According to ML-r2SCAN and HSE06, CuSeO4 (No. 187) has a sub-gap reflectivity R of 0.09.
According to ML-HSE06, interstitial O in Cs12Mg9S6Cl8O29 (P21/m) (remark: further charges may be stable) has a trap depth E_c − E_t (+/0) of 5.2 eV.
At the ML-r2SCAN level, VScAs2O7 (C2) shows an estimated hydrostatic deformation potential of the lowest direct gap (dE/d ln V) of -0.2 eV.
At the ML-r2SCAN level, FrScMo2O8 (No. 12) shows a vibrational free energy at 1000 K of -282 meV atom⁻¹.
At the ML-r2SCAN level, GdY5Mg3Mn3 (Immm) shows a transverse sound velocity of 2.4 km/s.
According to ML-r2SCAN, Gd3Al5GaNiAuS15 (No. 2) has a universal anisotropy factor A_U of 0.5.
At the ML-HSE06 level, Rb3GeTeCl9 (No. 160) shows an estimated direct gap E_g^dir of 2.6 eV.
According to ML-r2SCAN, MgZr4NiN4 (No. 123) has a bulk modulus of 208 GPa.
At the ML-r2SCAN+rVV10 level, C6F4Cl2CuN2Se (No. 11) shows an estimated direct gap E_g^dir of 1.2 eV.
At the ML-r2SCAN level, Na2SnP2 (No. 164) shows an estimated direct gap E_g^dir of 1.2 eV.
At the ML-r2SCAN level, Ca2In3Ir4C3 (No. 156) shows a Poisson's ratio σ of 0.30.
According to ML-r2SCAN+U+rVV10, RbCl2 (No. 12) has a θ_D of 161 K.